Machine-learning estimates, not calculations

- Fddd TiSi2(111)/I4/mcm Ni2B(101) interface: ML-predicted r2SCAN+rVV10 interface separation energy 4.15 J/m²
- R3m NiS(11-20)/Fm-3m NiSi2(110) interface: ML-predicted r2SCAN+rVV10 interface separation energy 1.92 J/m²
- La(001) coating on SnO2-terminated cubic perovskite-structured BaSnO3(001): ML-predicted r2SCAN+rVV10 (remark: this method failed a lab check: a work of adhesion's change between two substrates) work of interfacial separation per unit area 2.74 J/m²
- P63/m Nb3S4(10-10) on Fm-3m Mg2Sn(110): ML-predicted r2SCAN+rVV10 (remark: this method failed a lab check: work of separation) interface separation energy 1.3 J/m²
- C2/m TaSb2(20-1) on P63/mmc Pm(0001): ML-predicted r2SCAN+rVV10 interface separation energy 2.36 J/m²
- P63mc AlN(0001)A/C2/m MnPS3(001) interface: ML-predicted r2SCAN+rVV10 interface separation energy 1.11 J/m²
- P6222 TaGe2(0001) on F-43m InAs(111)A: ML-predicted r2SCAN+rVV10 (remark: this method failed a lab check: work of separation) interface separation energy 1.46 J/m²
- Pnma Ir3Si4(100)/I4/mmm Ba2ZrO4(001) interface: ML-predicted r2SCAN+rVV10 (remark: this method failed a lab check: work of separation) interface separation energy 1.01 J/m²
- Fm-3m InTe(100)/Ia-3 Sc2O3(100) interface: ML-predicted r2SCAN+rVV10 (remark: this method failed a lab check: work of separation) interface separation energy 0.85 J/m²
- Fd-3m Ag2MoO4(110)/P21/m ZrS3(001) interface: ML-predicted r2SCAN+rVV10 interface separation energy 0.49 J/m²
- P63/mcm Nb5N6(0001) on Pm-3m YAg(110): ML-predicted r2SCAN+rVV10 interface separation energy 2.08 J/m²
- R-3m NaScO2(10-14)/F-43m YPtSb(100) interface: ML-predicted r2SCAN+rVV10 interface separation energy 0.68 J/m²
- R-3 CrGeTe3(0001)/P4/nmm LaOF(101) interface: ML-predicted r2SCAN+rVV10 interface separation energy 0.43 J/m²
- I4/mmm TiAl3(112)/R-3 BaSnF6(10-10) interface: ML-predicted r2SCAN+rVV10 (remark: this method failed a lab check: work of separation) interface separation energy 1.2 J/m²
- Ni(001) on Cu2O(111) (cuprite structure): ML-predicted r2SCAN+rVV10 (remark: this method failed a lab check: a work of adhesion's change between two substrates) work of interfacial separation per unit area 2.59 J/m²
- CoAl(110) on SrF2(110) (fluorite structure): ML-predicted r2SCAN+rVV10 (remark: this method failed a lab check: a work of adhesion's change between two substrates) work of interfacial separation per unit area 0.46 J/m²
- Pcca BiGaO3(001)/Pna21 CdP2(100) interface: ML-predicted r2SCAN+rVV10 interface separation energy 0.91 J/m²
- P-3m1 TiSe2(0001)/P-3m1 MgBr2(0001) interface: ML-predicted r2SCAN+rVV10 (remark: this method failed a lab check: work of separation) interface separation energy 0.23 J/m²
- P21/m TaS3(10-2)/I41md TaP(001) interface: ML-predicted r2SCAN+rVV10 interface separation energy 2.95 J/m²
- P4/mmm CoPt(100)/F-43m YNiSb(110) interface: ML-predicted r2SCAN+rVV10 (remark: this method failed a lab check: work of separation) interface separation energy 3.3 J/m²
- P63/mmc Nb2AlC(0001)/Cccm SrGa2Te4(010) interface: ML-predicted r2SCAN+rVV10 (remark: this method failed a lab check: work of separation) interface separation energy 1.46 J/m²
- P4/mmm PdHg(101)/P2/c InNbO4(010) interface: ML-predicted r2SCAN+rVV10 (remark: this method failed a lab check: work of separation) interface separation energy 0.83 J/m²
- Fd-3m Si(110)/Ibam SiS2(010) interface: ML-predicted r2SCAN+rVV10 interface separation energy 0.2 J/m²
- Fd-3m HfMo2(110)/I4/mcm Fe2B(001) interface: ML-predicted r2SCAN+rVV10 interface separation energy 4.74 J/m²